We used a machine-learned model to estimate what the named method would give for every value below; these are not calculations or measurements. Some random noise has been added.

For a vacant site bordered by one In and one Al in substitutional positions in diamond-cubic germanium (Fd-3m) (remark: all defects neutral), the total cluster binding energy expected from surrogate HSE06 is 1.80 eV.
In the case of Au (111) on LaGaO₃ (010) with 10.8 atoms of F per square nanometre where the two meet (remark: not checked against measurements), the impurity-modified work of separation from surrogate r²SCAN is about 0.98 J/m².
Property: Eb for neutral defects (positive if bound); system: the (Au_i–Ni_Si) defect complex in silicon (Si); surrogate HSE06 value: 2.55 eV.
With surrogate HSE06, the binding energy (cost of moving the two defects far apart, all species neutral) for the product of an added Au atom on top of the layer falling into an empty Mo lattice site in ML MoTe₂ is about 2.3 eV.
Note that the surrogate r²SCAN solute segregation energy (energy with the dopant at its preferred interface site less that with it in the semiconductor) for Co at an interstitial site sitting between the Nb₃Ge (A15) film and the SiGe (110) surface (remark: an idealized interface) is -2.1 eV.
The table lists the surrogate r²SCAN relaxed separation work for In (101) on Si₂N₂O (010) with 2.3 N atoms per square nanometre where the two meet (remark: not checked against measurements) as 1.66 J/m².
At the surrogate r2SCAN+rVV10 level, the relaxed work of separation (cost per unit area of detaching the film, with the impurity on the more favourable face) for the Sn (100)/MoB₂ (101̄4) junction incorporating H at 12.8 atoms per nm² (remark: this method has passed no lab check, and failed one on pairs that react) is 0.3 J/m².
The table lists the surrogate HSE06 association energy (neutral pair from neutral constituents, > 0 is attractive) for the nitrogen–selenium complex (N$_{i}$–Se$_{Si}$) in zinc-blende Si$_{0.5}$Ge$_{0.5}$ (ordered alloy) as 0.8 eV.
Method: surrogate r²SCAN; property: interfacial segregation energy; structure: the W_i defect placed at the Mg-on-Si (110) interface (remark: an idealized interface); value: -1.6 eV.
In this work, the E_bind (positive = bound) for neutral pair from neutral constituents for B on Ge's site next to vanadium on Ge's site in zinc-blende SiGe (F-43m, an ordered alloy) at the surrogate HSE06 level is 1.3 eV.
Turning to an interface between NiSi and Ge (111) containing the As-on-Ge substitution (remark: an idealized interface), the surrogate r²SCAN interfacial segregation energy (energy at the preferred interface site, taking the semiconductor interior as zero) amounts to -1.29 eV.
If you need the sequential binding energy (energy with which the preformed neutral cluster holds one further neutral interstitial) for the N interstitial attached to the dopant-decorated vacancy P3V in diamond-cubic germanium, surrogate HSE06 gives 2.69 eV.
The best-site segregation energy (interface minus semiconductor interior) obtained with surrogate r²SCAN for Sb occupying one Si site at the buried interface of YGa₆-covered Si (001) (remark: an idealized interface) is -1.3 eV.
The relaxed adhesion energy (work per area to split the interface, minimized over which surface keeps the impurity) for the Ag (111)-on-TaN-terminated Ta₂N (1̄21̄1) interface carrying 8.8e14 atoms/cm² of F (remark: this method has passed no lab check, and failed one on pairs that react), according to surrogate r2SCAN+rVV10, is 0.39 J/m².
Question: For a single vanadium interstitial sitting between the HfOs film and the Si (110) surface (remark: an idealized interface), what is the segregation energy in surrogate r²SCAN? Answer: -2.6 eV.
With exchange and correlation described by surrogate HSE06, the pairing energy for neutral pair from neutral constituents (positive if bound) for a Mn interstitial paired with a Ta interstitial in zinc-blende GeSi (F$\bar{4}$3m, ordered alloy phase) is 1.0 eV.
